Surrogate-model predictions for known or invented materials (not calculations).

## orthorhombic Zr₂Ir₃ [Fdd2, #43]
ML-DFT-r2SCAN results
predicted Eg: 0.00 eV

## Fddd TiGe2(111) on Pm-3m BaZrO3(100)
ML-r2SCAN+rVV10 with HSE06 band edges results
remark: this method failed a lab check
n-type SBH: 1.66 eV

## orthorhombic indium phosphate(001) slab [Pmn2₁, #31]
ML-DFT-r2SCAN results
ionisation energy: 8.04 eV

## NaLiCO3 [P-6]
ML-DFT-HSE06 results
predicted Eg: 6.33 eV

## rhombohedral MnPtRh₂O₆(112̄0) slab [R3, #146]
ML-r2SCAN+U results
ionisation energy: 5.62 eV

## tetragonal Zr₂Si(001)/cubic NiMnSb(100) interface
ML-r2SCAN+rVV10 results
remark: this method failed a lab check
work per unit area to separate the interface into two free surfaces: 3.95 J m⁻²

## amorphous Fe78B15N7
ML-DFT-r2SCAN results
remark: a learned potential made the glass
mass density ρm: 7.27 g/cm³

## trigonal Tl₃BiGe₆Se₁₂ [P3̄, #147]
ML-r2SCAN+rVV10 results
directionally averaged lattice thermal conductivity κl at room temperature for a monoisotopic composition (Peierls–Boltzmann equation, r2SCAN): 0.43 W/m·K

## tetragonal NiIr₂Ga₃ [P4/mmm, #123]
ML-DFT-r2SCAN results
bulk modulus: 220 GPa

## Ge2RuO6 [P-31m], neutral O vacancy, O-rich
ML-DFT-r2SCAN results
ΔEf: 4.14 eV

## triclinic C₁₀H₈Br₆O₇ [P1̄, #2]
ML-r2SCAN+rVV10 results
average electron effective mass: 7.1 m_0

## monoclinic Ba₃Sb₂S₇ [C2/c, #15], O substituting for S
ML-r2SCAN+rVV10 with HSE06 band edges results
remark: further charges may be stable
trap level Et − Ev (+/0): 0.44 eV